- RbAl(SeO$_{4}$)$_{2}$ (C2/m, monoclinic): ML-r2SCAN meta-GGA hole effective mass 2.89 m₀
- Cu2CrPb6 (P1): ML-r²SCAN+U B$_{0}$ 46.3 GPa
- KO$_{2}$ (potassium hyperoxide) (Pmmm, orthorhombic): ML-r2SCAN meta-GGA estimated band gap 0.37 eV
- a-HfO$_{2}$–crystalline Ag$_{3}$TaN$_{4}$ interface: ML-r2SCAN meta-GGA (remark: a learned potential made the glass; this method failed a lab check) gate electrode EWF 4.21 eV